| Formula | Space group | Functional | Maximum shear piezoelectric coefficient d [pC/N] |
|---|---|---|---|
| MgCd₂O₃ | Cmc2₁ | ML-DFT (r2SCAN) | 43 |
| ordered Mg₀.₅Cd₀.₅Te | I4̄2d | ML-r2SCAN+rVV10 and r2SCAN | 6.2 |
| KCu(SO₃)F | Pmc2₁ | ML-r2SCAN and HSE06 | 12.4 |
| Rb4Zn2Sn2Te2S13 | P1 | ML-DFT (r2SCAN) | 24.2 |
| Ag4MnSi2S7 | C2 | ML-r2SCAN and PBEsol+U | 20.1 |
| Li2ZnPtTi2O8 | P212121 | ML-r2SCAN+U and HSE06 | 1.61 |
| Nd3WO6(BO3) | P63 | ML-DFT (r2SCAN) | 8.2 |
| Sr₂RuO₅ | I4mm | ML-DFT (r2SCAN) | 15.5 |